Estimated by a model fitted to DFT

With ML-predicted HSE06, we obtain for the +4 state of interstitial Mo in litharge-type SnO a migration energy of 1.32 eV.

With ML-HSE06, we obtain for vacancy-mediated Cl_O (V_O partner) [+3] in La2O3 (hexagonal) a kinetic barrier to long-range diffusion of 1.31 eV.

Calculations on the Lu_Hf substitutional defect and Sn on the Hf sublattice on neighbouring sites in monoclinic HfO2 (P21/c) with ML-estimated HSE06 (remark: shallow levels aren't counted) yield a (-1/-3) level measured from the valence band maximum of 4.73 eV.

With estimated r2SCAN, we obtain for Cu on the Si site paired with a Si vacancy in orthorhombic NiSi a hopping barrier for long-range diffusion of 1.71 eV.

Calculations on the first-neighbour pair formed by Bi occupying one C site and a single Bi atom replacing Si in 4H-SiC with ML-predicted HSE06 yield a pair binding energy (Bi_C(+1) + Bi_Si(-1) → Bi_C–Bi_Si(0)) of 0.85 eV.

With ML-predicted HSE06, we obtain for substitutional Mg on the Si site as a nearest neighbour of a single Cr interstitial in α-quartz SiO2 (remark: shallow levels aren't counted) a +1/0 level, VBM-referenced of 2.85 eV.

Calculations on a nearest-neighbor pair of an indium atom occupying a zirconium site and a Fe_Hf substitution in HfZrO4 (Pc) (an ordered alloy) with ML-predicted HSE06 yield a complex binding energy with E_F at mid-gap of -0.08 eV.

With ML-HSE06, we obtain for Fe on Zn's site next to Nb on Zn's site in zincite (ZnO) a charge-conserving binding energy for Fe_Zn(0) + Nb_Zn(+1) → Fe_Zn–Nb_Zn(+1) of 0.2 eV.

Calculations on Sc on Si's site next to interstitial Fe in diamond cubic Si (Fd-3m) with ML-HSE06 (remark: shallow levels aren't counted) yield a transition level above valence band (+1/0) of 0.29 eV.

Calculations on As replacing a N atom paired with substitutional Zn on the B sublattice in cubic BN with ML-HSE06 yield a binding energy with the Fermi level at mid-gap of -0.56 eV.

Calculations on Ta substituting Al and migrating via a Al vacancy in charge state -1 in Al2O3 (corundum) with estimated r2SCAN yield a migration energy of 2.8 eV.

With ML-estimated r2SCAN, we obtain for Mo(Au) diffusing via V(Au) in Au (fcc) a hopping barrier for long-range diffusion of 1.09 eV.

Calculations on a nearest-neighbor pair of chlorine on the phosphorus site and substitutional chlorine on the phosphorus sublattice in zinc-blende InP with ML-estimated HSE06 yield a binding energy with the Fermi level at the valence band's top of -0.96 eV.

Calculations on one B atom in place of a host Ti atom with the As-on-Ti substitution as its nearest neighbour in rutile TiO2 with ML-HSE06 yield a binding energy of the -2 complex of 0.26 eV.

With ML-HSE06, we obtain for Be at an interstitial site next to an interstitial C atom in monoclinic ZrO2 (remark: shallow levels aren't counted) a ε(+2/0) referenced to the valence band edge of 2.85 eV.

Calculations on sodium substituting for molybdenum next to substitutional oxygen on the sulfur sublattice in bulk 2H-MoS2 with estimated HSE06 (remark: shallow levels aren't counted) yield a (-2/-3) level measured from the valence band maximum of 1.06 eV.